Estimates, from a fitted model

Nominal ML-estimated fundamental gap of In0.73Ga0.27As: 0.57 eV
Nominal ML-estimated fundamental gap of BaCs2Ge3O8: 4.9 eV